Machine-learning estimates, not calculations

Task: estimate the surrogate HSE06 result for the As_Ga-Y_Ga pair in wurtzite GaN.
Answer: binding energy of the +2 complex 0.19 eV